# Approximate values from a learned model (not calculations)

HfGa2 on Ge(110) | ML-r²SCAN with HSE06 band edges (remark: this method failed a lab check) | φBn 0.44 eV
FeCo2Al on F-terminated diamond(111) | ML-r²SCAN with HSE06 band edges (remark: this method failed a lab check) | φBn 0.93 eV
BePd contact on Si(001), with Te segregation | ML-r²SCAN with HSE06 band edges (remark: this method failed a lab check) | φBn 0.39 eV
Ti3Ir on Ge(001) | ML-r²SCAN with HSE06 band edges (remark: this method failed a lab check) | φBn 0.43 eV
Ti2In5 contact on AlN(000-1) | ML-r²SCAN with HSE06 band edges (remark: this method failed a lab check) | φBn 2.26 eV
Y3Au2 on O-terminated diamond(001) | ML-r²SCAN with HSE06 band edges (remark: this method failed a lab check) | φBn 3.87 eV
CuAl2 contact on GaN(000-1) | ML-r²SCAN with HSE06 band edges (remark: this method failed a lab check) | φBn 0.45 eV
Co2B contact on Si(001) | ML-r²SCAN with HSE06 band edges (remark: this method failed a lab check) | φBn 0.57 eV
Pt5Ga3 contact on GaSb(001) | ML-r²SCAN with HSE06 band edges (remark: this method failed a lab check) | φBn 0.41 eV
Nb4N5 on Si(001) | ML-r²SCAN with HSE06 band edges (remark: this method failed a lab check) | φBn 0.59 eV
Nb4N5 contact on InAlP2(001) | ML-r²SCAN with HSE06 band edges (remark: this method failed a lab check) | φBn 1.21 eV
VRh3 contact on AlN(0001) | ML-r²SCAN with HSE06 band edges (remark: this method failed a lab check) | φBn 3.31 eV